A fitted model's guesses for materials that may not exist:

Calculations on the (101) surface plane of CuSc2AlSe4 (copper scandium aluminum selenide) (No. 121) (from the bulk band edges) with ML-r2SCAN yield an ionization energy of 4.58 eV. With ML-HSE06, we obtain for the (130) surface plane of Tb4B4O11F2 (No. 15) (from the bulk band edges) (remark: 4f levels left out) an ionization energy of 7.86 eV. With ML-HSE06, we obtain for the (110) surface of BaYO(BO3) (Ama2) (from the bulk band edges) an ionization energy of 6.10 eV. Calculations on the (110) surface of Sr6Ca2ZnSn3O15 (Cmc21) (from the bulk band edges) with ML-r2SCAN yield an ionization energy of 5.07 eV. Calculations on the (001) surface of B2MnS4 (Pbca) (from the bulk band edges) with ML-HSE06 yield an ionization energy of 6.60 eV. With ML-r2SCAN, we obtain for the (10-10) surface plane of Mg3Al3NbTi2O14 (No. 150) (from the bulk band edges) an ionization energy of 7.96 eV. Calculations on the (001) surface of NaCdZn2F7 (Imma) (from the bulk band edges) with ML-HSE06 yield an ionization energy of 8.81 eV. With ML-r²SCAN+U, we obtain for the (0001) surface plane of CuSb4PdO12 (No. 162) (from the bulk band edges) an ionization energy of 6.75 eV. With ML-HSE06, we obtain for the (100) surface plane of ScB3F12 (No. 2) (from the bulk band edges) an ionization energy of 12.03 eV. With ML-r2SCAN, we obtain for the (100) surface plane of cubic ZrP2O7 (No. 205) (from the bulk band edges) an ionization energy of 9.86 eV. Calculations on the (01-12) surface of Na2UCl6 (P-3) (from the bulk band edges) with ML-HSE06 yield an ionization energy of 7.39 eV. With ML-HSE06, we obtain for the (001) surface plane of Li8Y2PdO10 (lithium yttrium palladium oxide) (No. 12) (from the bulk band edges) an ionization energy of 5.75 eV. Calculations on the (11-20) surface plane of CuBr (copper bromide) (No. 186) (from the bulk band edges) with ML-r²SCAN+rVV10 yield an ionization energy of 5.05 eV. With ML-r2SCAN, we obtain for the (100) surface plane of InSi2AgSe6 (No. 33) (from the bulk band edges) an ionization energy of 6.12 eV. Calculations on the (110) surface of Li20Sc3B2F35 (F-43m) (from the bulk band edges) with ML-r2SCAN yield an ionization energy of 8.74 eV. Calculations on the (1-10) surface of Ca15Mg(SeO3)16 (P1) (from the bulk band edges) with ML-r2SCAN yield an ionization energy of 5.94 eV. Calculations on the (10-1) surface plane of Li3HoCl6 (lithium holmium chloride) (No. 14) (from the bulk band edges) with ML-r²SCAN+rVV10 (remark: 4f levels left out) yield an ionization energy of 8.29 eV. Calculations on the (11-3) surface plane of MoMg2P12 (molybdenum magnesium phosphide) (No. 15) (from the bulk band edges) with ML-HSE06 yield an ionization energy of 5.49 eV. With ML-HSE06, we obtain for the (100) surface plane of FeP4 (iron phosphide) (No. 14) (from the bulk band edges) an ionization energy of 5.73 eV. Calculations on the (10-11) surface of PtS2O6F2 (P-3) (from the bulk band edges) with ML-HSE06 yield an ionization energy of 8.43 eV. With ML-r²SCAN+rVV10, we obtain for the (001) surface plane of Sr2YAlTe5 (strontium yttrium aluminum telluride) (No. 36) (from the bulk band edges) an ionization energy of 5.23 eV. With ML-r2SCAN, we obtain for the (001) surface of Sr3Zr2O7 (I4/mmm) (from the bulk band edges) an ionization energy of 4.55 eV. Calculations on the (10-11) surface of Tb2O3 (P-3m1) (from the bulk band edges) with ML-r2SCAN (remark: 4f levels left out) yield an ionization energy of 6.11 eV. Calculations on the (100) surface plane of Zn2MnS3 (zinc manganese sulfide) (No. 9) (from the bulk band edges) with ML-HSE06 yield an ionization energy of 6.89 eV.